Formula  Symmetry  Theory  Crystal binding energy relative to isolated atoms [eV per atom]
Rb2Ga12Te3S3O13  Pnc2  ML-r²SCAN  4.29
Na3PdGe3  C2/m  ML-r²SCAN  3.00
monoclinic Sc<sub>4</sub>As<sub>2</sub>PS  P2/m  ML-r²SCAN  5.32
tetragonal MnTiS<sub>4</sub>  P4/mmm  ML-r2SCAN+rVV10  4.50
tetragonal Zr<sub>2</sub>Os<sub>5</sub>YSi<sub>2</sub>  P4/mbm  ML-r²SCAN  7.12
monoclinic PbGa<sub>2</sub>Te<sub>4</sub>  P2/c  ML-r2SCAN+rVV10  3.09
BaSnGe  Pnma  ML-r²SCAN  3.66
tetragonal Ir<sub>3</sub>Co<sub>4</sub>Zn  P4/mbm  ML-r²SCAN  5.17
rhombohedral YPd<sub>4</sub>In<sub>3</sub>  R-3m  ML-r²SCAN  4.18
tetragonal ScZr<sub>2</sub>Pd<sub>3</sub>  P4/mmm  ML-r²SCAN  5.29
tetragonal NP  I4/mmm  ML-r²SCAN  4.03
monoclinic Ba<sub>3</sub>Sr<sub>6</sub>Gd<sub>3</sub>Sc<sub>3</sub>O<sub>22</sub>  C2/m  ML-r²SCAN  5.84
cubic SrSi<sub>2</sub>S<sub>5</sub>  Fd-3m  ML-r²SCAN  4.47
orthorhombic ZrTi<sub>2</sub>Mn  Immm  ML-r²SCAN  4.61
cubic Cl<sub>2</sub>MgAu<sub>3</sub>Ge<sub>4</sub>  Fm-3m  ML-r²SCAN  3.31
orthorhombic CsKSe<sub>3</sub>  Cmc2<sub>1</sub>  ML-r2SCAN+rVV10  2.96
tetragonal Sr<sub>2</sub>Si<sub>5</sub>  P4/mmm  ML-r²SCAN  4.06
Zr(SeO4)(TeO3)  C2/m  ML-r²SCAN  4.76
orthorhombic Fe<sub>4</sub>BeGaO  Cmcm  ML-r²SCAN  4.42
Cl₄F₂LiNaTi  No. 14  ML-r²SCAN  4.03
NiRu2Ir3  P21/m  ML-r²SCAN  6.43
triclinic Cs<sub>4</sub>Te<sub>3</sub>SiPd<sub>2</sub>  P-1  ML-r2SCAN+rVV10  3.21
Zn7OAl4  P-3m1  ML-r²SCAN  2.56
orthorhombic Gd<sub>6</sub>Pd  Cmcm  ML-r²SCAN  4.25